Estimates from a network trained on simulations for real and hypothetical materials (not simulated directly)

We ran ML-HSE on nitrogen substituting for oxygen (N_O) in Mn2SiO4 (manganese(II) orthosilicate) (space group No. 91) (remark: further charges may be stable) and found that its transition level above valence band (+1/0) is 0.5 eV.

When W6MoSn14N28 (space group No. 146) is calculated with ML-HSE, the predicted band gap is 0.7 eV.

When interstitial nickel (Ni_i) in antifluorite magnesium silicide is calculated with an ML model of the study of a defect (r2SCAN, against HSE06's band edges) (remark: further charges may be stable), the defect's formation energy in mid-gap, under the growth that favours it is 1.5 eV.

We ran ML-r2SCAN+rVV10 with HSE06 band edges on CuAu(101) on LiYF4(101) (scheelite structure) and found that its electron barrier is 4.5 eV.

When trigonal TiTe2(0001) on top of tetragonal InGaP2(001) [zincblende (100)] is calculated with ML-r2SCAN+rVV10 with HSE06 band edges (remark: this method failed a lab check), the electron barrier is 1.7 eV.

We ran ML-r2SCAN, quasi-harmonic to first order on TiGa2Ge (space group No. 139) and found that its mean linear thermal expansion at 300 K by r2SCAN is 16 10⁻⁶/K.

When Li12Cu5In (space group No. 71) is calculated with ML-r²SCAN, the plasma frequency is 4.8 eV.

When Cs4Al2I6F13 (space group No. 62) is calculated with ML-r²SCAN (remark: without LO-TO splitting), the highest zone-center phonon frequency is 673 cm-1.